compound & space group & theory & remark & result \\
\hline
Pd2 Pt3 & P4/m & ML-DFT-r2SCAN & - & bulk resistivity at room temperature 14 micro-ohm cm \\
amorphous Si82Ta14Hf4 oxide & - & ML-r2SCAN+rVV10 & a learned potential made the glass & tensile modulus 66 GPa \\